Output of a DFT surrogate for materials that may not exist (not simulated directly).

| Formula | Method | Remark | Ideal work of separation [J/m2] |
|---|---|---|---|
| half-Heusler TiFeSb(100) with a cubic BaZrO3(100) overlayer, lattice match 2 | ML-r2SCAN+rVV10 | this method failed a lab check | 2.02 |
| P6/mmm SrPd5(10-10) on Fd-3m Ge(111), fit 3 | ML-r2SCAN+rVV10 | this method failed a lab check | 3.10 |
| cubic TiN(100) with a marcasite-type NiSb2(110) overlayer | ML-r2SCAN+rVV10 | this method failed a lab check | 1.05 |
| tetragonal CuInS2(110) with a hexagonal NiAs(10-10) overlayer | ML-r2SCAN+rVV10 | this method failed a lab check | 0.76 |
| Fm-3m InTe(110) on P212121 BeO2H2(001) | ML-r2SCAN+rVV10 | this method failed a lab check | 0.30 |
| paraelectric BaAl2O4(0001) with a rhombohedral MnTiO3(10-14) overlayer | ML-r2SCAN+rVV10 | this method failed a lab check | 1.86 |
| orthorhombic P(010) with a cubic HoTe(100) overlayer | ML-r2SCAN+rVV10 | this method failed a lab check | 0.76 |
| stannite Ag2ZnSnS4(001) with a cubic AgCl(100) overlayer | ML-r2SCAN+rVV10 | this method failed a lab check | 0.71 |